ML-DFT (r2SCAN) gives silver orthomolybdate in Fddd a zone-center wavenumber νLO of the highest longitudinal mode of 880 cm-1. ML-DFT (r2SCAN) gives CaCs14Ge8F48 in Fm-3m a zone-center wavenumber νLO of the highest longitudinal mode of 643 cm-1. ML-r2SCAN+rVV10 predicts that RbY3Hf2O9 in P21/m has a zone-center wavenumber νLO of the highest longitudinal mode of 766 cm-1. ML-DFT (r2SCAN) predicts that K3Ta3O12Bi2 in P4/mbm has a zone-center wavenumber νLO of the highest longitudinal mode of 912 cm-1. ML-DFT (r2SCAN) predicts that NiLaSb in F-43m has a zone-center wavenumber νLO of the highest longitudinal mode of 170 cm-1. ML-r2SCAN+rVV10 gives YPSe2O2 in P-1 a zone-center wavenumber νLO of the highest longitudinal mode of 1059 cm-1. ML-DFT (r2SCAN) gives In5B3Pd2F22 in Pmn21 a zone-center wavenumber νLO of the highest longitudinal mode of 1158 cm-1. ML-DFT (r2SCAN) gives strontium dihydride in Pnma a zone-center wavenumber νLO of the highest longitudinal mode of 1169 cm-1. ML-r2SCAN+rVV10 predicts that CuH12I4N4 in Cccm has a zone-center wavenumber νLO of the highest longitudinal mode of 3515 cm-1. ML-DFT (r2SCAN) predicts that Ca2PO4Cl in Pbcm has a zone-center wavenumber νLO of the highest longitudinal mode of 1133 cm-1. ML-DFT (r2SCAN) gives Mg2BN2Cl in C2/c a zone-center wavenumber νLO of the highest longitudinal mode of 1910 cm-1. ML-DFT (r2SCAN) gives Sn2Ga2O7 in P21/c a zone-center wavenumber νLO of the highest longitudinal mode of 862 cm-1. ML-r2SCAN+rVV10 gives ordered CsIn0.75Al0.25Te2 in Cc a zone-center wavenumber νLO of the highest longitudinal mode of 327 cm-1. ML-r2SCAN+U gives RuCoF6 in R-3 a zone-center wavenumber νLO of the highest longitudinal mode of 655 cm-1. ML-DFT (r2SCAN) predicts that ordered In0.125Al0.875As in F-43m has a zone-center wavenumber νLO of the highest longitudinal mode of 387 cm-1. ML-DFT (r2SCAN) gives Hf2LuF11 in Ibam a zone-center wavenumber νLO of the highest longitudinal mode of 668 cm-1. ML-r2SCAN+rVV10 gives (C8H14N2)Cu2 in P-1 a zone-center wavenumber νLO of the highest longitudinal mode of 3367 cm-1. ML-r2SCAN+U gives ZnMnIr2O6 in C2/c a zone-center wavenumber νLO of the highest longitudinal mode of 700 cm-1. ML-DFT (r2SCAN) gives Sr2ScTaO6 in P21/c a zone-center wavenumber νLO of the highest longitudinal mode of 804 cm-1. ML-r2SCAN+rVV10 predicts that Al4Be2Se4SO3 in P1 has a zone-center wavenumber νLO of the highest longitudinal mode of 855 cm-1. ML-r2SCAN+rVV10 gives Tl2P2S6 in Immm a zone-center wavenumber νLO of the highest longitudinal mode of 661 cm-1. ML-r2SCAN+U+rVV10 predicts that MoLaO3 in R-3 has a zone-center wavenumber νLO of the highest longitudinal mode of 632 cm-1. ML-r2SCAN+U predicts that Ir3Mn3Ca2Ba4O18 in Cmc21 has a zone-center wavenumber νLO of the highest longitudinal mode of 759 cm-1. ML-r2SCAN+U predicts that MnPF6 in P-1 has a zone-center wavenumber νLO of the highest longitudinal mode of 916 cm-1.